formula, space group, case, method, remark, result
amorphous Mg43Al28Ta18Si11 oxide, -, -, an ML model of a learned potential, -, mass density ρm 4.20 g/cm³
Fe₂H₃Ge, P2₁, -, ML-DFT-r2SCAN, -, predicted E_gap 0.00 eV
Ru9In7Sb8, Fm-3m, "Ru and In on each other's sites, charge: 0", ML-DFT-r2SCAN, -, formation energy of a pair of neighbouring anti-site defects 2.53 eV
Cs₃TaNb₂N₆ (011), P1̄, -, ML-DFT-r2SCAN, -, ionization potential 2.55 eV
CaCl₂ (111), Fm3̄m, -, ML-r2SCAN+rVV10, -, ionization potential 7.75 eV
Mg₂SiO₄, P4₁22, "Si vacancy (VSi), at the allowed chemical potentials that minimize its formation energy", ML-r2SCAN with HSE06 band edges, further charges may be stable, midgap formation energy 4.75 eV
I4/mmm WSi2(001) on Immm CsS(011), -, -, ML-r2SCAN+rVV10, this method failed a lab check, ideal work of separation 0.41 J/m2
"crystalline TiWN₂/a-HfSiO₄ interface, interfacial oxygen 7 nm⁻²", -, -, ML-DFT-r2SCAN, a learned potential made the glass, work of separation with slabs frozen at the interface geometry 2.80 J/m2
CsF(H₂O)₂ (2L), -, -, ML-r2SCAN+rVV10, this method failed a lab check, W_sep 0.534 J/m2
amorphous Ti15.9Ta8.4Si4.9Y3.2O67.5, -, -, an ML model of a learned potential, -, mass density ρm 4.92 g/cm³
InGa₂AlO₆ (102̄), P2₁/c, -, an ML model of the study of adsorption in HSE06+D4 (starting from r2SCAN's structures), -, hydrogen adsorption energy E_ads at the HSE06-D4 level -0.04 eV
cubic LiCl(100)/hexagonal Li₃As(0001), -, -, ML-r2SCAN+rVV10 with HSE06 band edges, -, Ev(LiCl) - Ev(Li₃As) -4.58 eV